Estimated by a model fitted to DFT

surrogate HSE run on bixbyite In2O3 (Ia-3), Be on In's site next to Zn on In's site finished: binding energy (positive if they attract) (Be_In(+1) + Zn_In(-1) → Be_In–Zn_In(0)) = 1.05 eV
surrogate HSE run on rhombohedral LaAlO3 (R-3c), Zn on La's site next to interstitial Al finished: binding energy (positive if they attract) (Zn_La(-1) + Al_i(+1) → Zn_La–Al_i(0)) = 2.76 eV